ML-BEEF-vdW, on RPBE's structures gives the monoclinic La6SiAgBi6 (001) surface in C2/m an adsorption energy of H by BEEF-vdW of -0.20 eV.

ML-RPBE gives the rhombohedral NiCr8Zr10Ge16 (21-31) surface in R-3 an adsorption energy of C by RPBE of 1.63 eV.

ML-RPBE gives the orthorhombic ordered CoGeTe0.75Se0.25 (101) surface in Pnma an adsorption energy of CO by RPBE of -1.47 eV.

ML-DFT (r2SCAN) gives the tetragonal NbTa4C4 (001) surface in I4/m an adsorption energy of N by r2SCAN of -2.33 eV.

ML-RPBE predicts that the (11-21) surface of Zr5Al3S in P63/mcm has an adsorption energy of H by RPBE of -1.07 eV.

ML-DFT (r2SCAN) gives the (010) surface of LaCo2Ga5 in Immm an adsorption energy of H by r2SCAN of -0.70 eV.

ML-DFT (r2SCAN) gives the cubic Hg3GaV6Al13 (100) surface in Pm-3 an adsorption energy of H by r2SCAN of -0.48 eV.

ML-RPBE gives the (0001) surface of Tb2Mg2I in P63/mmc an adsorption energy of S by RPBE of -2.82 eV.

ML-RPBE gives the orthorhombic MgNd2O3 (121) surface in Immm an adsorption energy of O by RPBE of -2.24 eV.

ML-RPBE gives the (210) surface of Y12Rh2AuSe6S3 in P2/m an adsorption energy of H by RPBE of -0.49 eV.

ML-RPBE predicts that the rhombohedral Ni6MgSi4 (0001) surface in R-3m has an adsorption energy of H by RPBE of -0.24 eV.

an ML model of the study of adsorption in HSE06+D4 (starting from r2SCAN's structures) gives the orthorhombic Sc4CaO6 (130) surface in Cmcm an adsorption energy of H by HSE06+D4 of -1.02 eV.

an ML model of the study of adsorption in HSE06+D4 (starting from r2SCAN's structures) predicts that the rhombohedral NiFe6Ge (0001) surface in R-3m has an adsorption energy of CO by HSE06+D4 of -1.74 eV.

an ML model of the study of adsorption in HSE06 (starting from r2SCAN's structures) gives the (01-13) surface of MgTi4NbGa4N2 in P-3m1 an adsorption energy of H by HSE06 of -0.90 eV.

ML-DFT (r2SCAN) predicts that the (010) surface of ScCe2Cu3 in Immm has an adsorption energy of H by r2SCAN of -0.88 eV.

ML-BEEF-vdW, on RPBE's structures gives the tetragonal Hf3Se2 (001) surface in I4/mmm an adsorption energy of H by BEEF-vdW of 0.79 eV.

ML-RPBE predicts that the orthorhombic AgGa22Ti9P6S5 (100) surface in Cmc21 has an adsorption energy of H by RPBE of -0.03 eV.

an ML model of the study of adsorption in HSE06 (starting from r2SCAN's structures) gives the (001) surface of Zr2Ba in I4/mmm an adsorption energy of O by HSE06 of -2.16 eV.

ML-DFT (r2SCAN) predicts that the (10-1) surface of W2S3 in P21/m has an adsorption energy of O by r2SCAN of 0.33 eV.

ML-RPBE predicts that the monoclinic GaIr2Ba3 (001) surface in P21/c has an adsorption energy of CO by RPBE of -1.57 eV.

an ML model of the study of adsorption in HSE06+D4 (starting from r2SCAN's structures) gives the (10-12) surface of Ba3Ir2Mg3 in P-62m an adsorption energy of F by HSE06+D4 of -2.78 eV.

an ML model of the study of adsorption in HSE06+D4 (starting from r2SCAN's structures) predicts that the monoclinic UTb6Se8 (001) surface in C2/m has an adsorption energy of OH by HSE06+D4 of -2.05 eV.

ML-RPBE gives the trigonal Hf2PdTe4 (10-10) surface in P-3m1 an adsorption energy of OH by RPBE of -1.08 eV.

ML-RPBE predicts that the (111) surface of Hf5Co4Zn in P4/mmm has an adsorption energy of O by RPBE of -2.61 eV.

an ML model of the study of adsorption in HSE06+D4 (starting from r2SCAN's structures) predicts that the tetragonal In6Sc5 (001) surface in I4/mmm has an adsorption energy of H by HSE06+D4 of -0.41 eV.

ML-RPBE predicts that the (11-20) surface of Zr3In2GaMo8N7 in R3m has an adsorption energy of CO by RPBE of -1.69 eV.

an ML model of the study of adsorption in HSE06+D4 (starting from r2SCAN's structures) gives the orthorhombic Ga3Mn5 (201) surface in Pbam an adsorption energy of H by HSE06+D4 of -0.91 eV.

ML-RPBE predicts that the orthorhombic ZnCa2P (211) surface in Amm2 has an adsorption energy of CO by RPBE of -0.87 eV.

ML-BEEF-vdW, on RPBE's structures gives the orthorhombic SnPtHo (101) surface in Pnma an adsorption energy of N by BEEF-vdW of -0.35 eV.

an ML model of the study of adsorption in HSE06+D4 (starting from r2SCAN's structures) gives the trigonal Hf3Nb3SbAsRu8 (11-20) surface in P3m1 an adsorption energy of H by HSE06+D4 of -1.12 eV.

ML-RPBE predicts that the triclinic SbB2CO6 (01-1) surface in P-1 has an adsorption energy of O by RPBE of 2.31 eV.

ML-DFT (r2SCAN) predicts that the cubic Ir10InB3 (211) surface in Fm-3m has an adsorption energy of HCOO by r2SCAN of -1.92 eV.